Surrogate-model predictions

ML-predicted HSE06 gives the (La_Hf–Ni_Hf) defect complex in monoclinic HfO2 (remark: shallow levels aren't counted) a transition level above valence band (+2/+1) of 0.11 eV.
surrogate HSE06 predicts that the (B_Si–Ni_i) defect complex in 4H-SiC (remark: shallow levels aren't counted) has a transition level above valence band (+1/0) of 0.69 eV.
ML-HSE06 predicts that the (Cu_Ga–In_Ga) defect complex in β-Ga2O3 (C2/m, monoclinic) (remark: shallow levels aren't counted) has a transition level above valence band (-1/-2) of 2.85 eV.
surrogate HSE06 predicts that the (Sb_Ga–V_Ga) defect complex in alpha-GaN (remark: shallow levels aren't counted) has a transition level above valence band (+1/0) of 1.12 eV.
ML-predicted HSE06 gives the (O_N–P_Al) defect complex in wurtzite AlN (P6_3mc, hexagonal) (remark: shallow levels aren't counted) a transition level below conduction band (+1/-1) of 1.32 eV.
ML-estimated HSE06 gives the (Cl_O–Ge_Al) defect complex in corundum (Al2O3) a binding energy (positive if they attract) (Cl_O(+1) + Ge_Al(+1) → Cl_O–Ge_Al(+2)) of -0.36 eV.